Surrogate-model predictions

estimated r2SCAN+rVV10 run on D0a TaNi3(100) on hexagonal ZrNi3(10-10) finished: work of separation = 4.88 J/m²
estimated r2SCAN+rVV10 run on trigonal InSiTe3(0001) on trigonal Li2CeP2(0001) finished: work of separation = 0.51 J/m²
estimated r2SCAN+rVV10 run on tetragonal MnGa(001) on MoSi2-type TaNi2(112) finished: work of separation = 4.32 J/m²
estimated r2SCAN+rVV10 run on hexagonal manganese bismuth (10-10) on chalcopyrite silver gallium telluride (110) (remark: this method failed a lab check: work of separation) finished: work of separation = 1.01 J/m²
estimated r2SCAN+rVV10 run on orthorhombic scandium(III) selenide (001) on orthorhombic Cd2GeAs4(001) finished: work of separation = 0.49 J/m²
estimated r2SCAN+rVV10 run on Cmcm TaB(010) on P63/mmc Hf2S(10-12) finished: work of separation = 4.91 J/m²
estimated r2SCAN+rVV10 run on I-42d CuGaSe2(101) on P21/m Zn3Mo2O9(001) finished: work of separation = 0.6 J/m²
estimated r2SCAN+rVV10 run on hexagonal BaAg5(0001) on fcc nickel(111) finished: work of separation = 2.53 J/m²
estimated r2SCAN+rVV10 run on tetragonal platinum(II) sulfide (100) on tetragonal potassium azide (100) finished: work of separation = 0.6 J/m²
estimated r2SCAN+rVV10 run on Pbcn W2C(111) on Im-3m Mo(100) finished: work of separation = 5.66 J/m²
estimated r2SCAN+rVV10 run on MAX-phase Ti2AlN(0001) on C40 tantalum digermanide (0001) finished: work of separation = 5.46 J/m²
estimated r2SCAN+rVV10 run on tetragonal iron platinum (100) on tetragonal Si3Ge(112) [diamond structure (110)] (remark: this method failed a lab check: work of separation) finished: work of separation = 3.59 J/m²
estimated r2SCAN+rVV10 run on Pm-3m TbHg(111) on P4/mmm FePt(001) finished: work of separation = 3.59 J/m²
estimated r2SCAN+rVV10 run on I41/a CaZnF4(101) on P4bm Ba2TiSi2O8(110) finished: work of separation = 1.57 J/m²
estimated r2SCAN+rVV10 run on hcp osmium(0001) on tetragonal copper indium diselenide (101) (remark: this method failed a lab check: work of separation) finished: work of separation = 1.93 J/m²
estimated r2SCAN+rVV10 run on cubic rubidium iodide (100) on silica(001) [P43212] finished: work of separation = 0.98 J/m²
estimated r2SCAN+rVV10 run on tetragonal NiSi3P4(100) on cubic barium sulfide (100) finished: work of separation = 0.38 J/m²
estimated r2SCAN+rVV10 run on P-6m2 WC(11-20) on Pm-3m VIr3(100) finished: work of separation = 5.58 J/m²
estimated r2SCAN+rVV10 run on orthorhombic Ru5Si3(010) on rhombohedral calcium carbonate (10-14) (remark: this method failed a lab check: work of separation) finished: work of separation = 0.96 J/m²
estimated r2SCAN+rVV10 run on tetragonal FeNi(001) on cubic LaPb3(111) finished: work of separation = 2.11 J/m²
estimated r2SCAN+rVV10 run on R-3m PtCoO2(0001) on P-3m1 PtTe2(0001) finished: work of separation = 2.91 J/m²
estimated r2SCAN+rVV10 run on hexagonal boron nitride (0001) on cubic zinc sulfide (111)A finished: work of separation = 0.3 J/m²
estimated r2SCAN+rVV10 run on orthorhombic AuSn4(001) on trigonal barium zincate (10-10) (remark: this method failed a lab check: work of separation) finished: work of separation = 0.95 J/m²
estimated r2SCAN+rVV10 run on fcc silver(111) on cubic niobium-tin(110) finished: work of separation = 2.89 J/m²
estimated r2SCAN+rVV10 run on Fdd2 PdF4(100) on P42/mnm ZnF2(101) finished: work of separation = 1.03 J/m²
estimated r2SCAN+rVV10 run on orthorhombic IrGe(001) on orthorhombic hafnium monosilicide (210) finished: work of separation = 2.73 J/m²
estimated r2SCAN+rVV10 run on fcc aluminum(111) on monoclinic zinc metasilicate (100) (remark: this method failed a lab check: work of separation) finished: work of separation = 1.48 J/m²
estimated r2SCAN+rVV10 run on half-Heusler TmNiSb(100) on orthorhombic arsenic pentoxide (100) finished: work of separation = 3.11 J/m²
estimated r2SCAN+rVV10 run on bcc tungsten(100) on tetragonal CoGa3(100) finished: work of separation = 4.44 J/m²
estimated r2SCAN+rVV10 run on P63/mmc YCuO2(10-10) on P4/n SrBr2(100) finished: work of separation = 1.03 J/m²
estimated r2SCAN+rVV10 run on beryllium(0001) on barium oxide (110) (remark: this method failed a lab check: a work of adhesion's change between two substrates) finished: work of separation = 0.68 J/m²
estimated r2SCAN+rVV10 run on Im-3m Cs(111) on P63/mmc Ti2AlN(0001) finished: work of separation = 0.7 J/m²